crystal, space group, case, theory, remark, result
KNbO3/LaAl0.5In0.5O3 interface on KTaO3(001), -, -, an ML model of a dielectric-dependent hybrid with spin–orbit coupling, this method failed a lab check, valence-band offset (KNbO3 minus LaAl0.5In0.5O3) 0.20 eV
silica (SiO2), #60, (110) face, ML-r²SCAN, -, ionisation energy 8.06 eV
manganese fluorosilicate (MnSiF6), #26, "(102) face, from the bulk band edges", ML-r²SCAN, -, ionisation energy 8.07 eV
a-B16Hf78Si6, -, -, ML-r²SCAN, a learned potential made the glass; the modulus is about 15% above a fully relaxed glass's, tensile modulus 116 GPa
R3m MoS2(0001) deposited on I-42d ZnSnP2(110), -, -, ML-r²SCAN+rVV10, this method failed a lab check, interface separation energy 0.27 J/m²
β-In0.25Ga1.75O3/β-Al0.25In0.25Ga1.5O3 interface on β-Al0.25In0.5Ga1.25O3(001), -, -, an ML model of a dielectric-dependent hybrid with spin–orbit coupling, this method failed a lab check, valence-band offset (β-In0.25Ga1.75O3 minus β-Al0.25In0.25Ga1.5O3) -0.03 eV
CrFe2Ni, P-1, -, ML-r²SCAN, -, bulk resistivity at room temperature 21.1 micro-ohm cm
β-Al0.25In0.5Ga1.25O3/β-Al0.75In0.25GaO3 interface on β-Al1.25Ga0.75O3(010), -, -, an ML model of a dielectric-dependent hybrid with spin–orbit coupling, this method failed a lab check, valence-band offset (β-Al0.25In0.5Ga1.25O3 minus β-Al0.75In0.25GaO3) 0.16 eV
Sr3SbN, Pm-3m, interstitial H, "an ML model of the study of a defect (r²SCAN+rVV10, against HSE06's band edges)", further charges may be stable, defect formation enthalpy at mid-gap E_F under the growth conditions most favourable to the defect 0.13 eV
In0.125Al0.625Ga0.25N/In0.0625Al0.9375N interface on Mg0.3125Zn0.6875O(10−10), -, -, ML-HSE06 with spin–orbit coupling, this method failed a lab check, valence-band offset (In0.125Al0.625Ga0.25N minus In0.0625Al0.9375N) 0.23 eV
Ca2Zr3O8, #12, -, ML-r²SCAN, -, direction-averaged phonon thermal conductivity of the isotopically pure crystal at 300 K from the Boltzmann transport equation with r2SCAN 6.4 W/mK
non-crystalline Pb0.49Bi0.46Ta0.05O1.305, -, -, ML-r²SCAN+rVV10, a learned potential made the glass, tensile modulus 32.0 GPa
ZrTa3Ge4, #139, "vacancy-mediated Ge self-diffusion, path: the easiest", ML-r²SCAN on a learned potential's paths, -, migration barrier 0.87 eV
K2Na3LiV2Te8, #147, -, ML-r²SCAN, -, predicted band gap E_g 0.74 eV
Tl3RePb3Cl12, #62, -, ML-r²SCAN+rVV10, -, electron effective mass 8.8 m0
SGa2As2, #166, "N replacing As, at the defect's most favorable μ limit", ML-r²SCAN with HSE06 band edges, further charges may be stable, defect formation enthalpy with the Fermi energy at midgap 1.73 eV
WB26N27, #8, Sn replacing B, ML-DD-RSH-CAM, further charges may be stable, trap level E_t − E_v (+/0) 1.95 eV
R-3m PdCoO2(0001)/P212121 Ag2SiO3(001) Schottky contact, -, -, ML-r²SCAN+rVV10 with HSE06 band edges, this method failed a lab check, n-type barrier height 0.51 eV
NaCaGeO3(OAg), P21, Na on Ca's site, ML-HSE, further charges may be stable, acceptor ionization energy (0/-) 0.54 eV
Ni(001) bonded to Hf-ended HfB2(0001), -, -, ML-r²SCAN+rVV10, this method failed a lab check, work of interfacial separation per unit area 5.51 J/m²
La6Ta2As2PtS6, #12, -, ML-HSE, -, predicted band gap E_g 0.00 eV
CuBe on amorphous HfO2, -, -, ML-r²SCAN, a learned potential made the glass, unrelaxed W_sep 2.74 J/m²
amorphous Zn58As42 oxide, -, -, ML-r²SCAN+rVV10, a learned potential made the glass, formation energy -1.65 eV/atom
Cu2MgFeSeS3, #1, Br replacing Se, ML-HSE, further charges may be stable, acceptor ionization energy (0/-) 1.40 eV